ML estimates for known or invented materials

Q: What does ML-r2SCAN+rVV10 give for the Cu3Au(111)–Mo2C(101) (ζ-Fe2N type) interface (remark: this method failed a lab check)?
A: The contact angle θ is 19 °.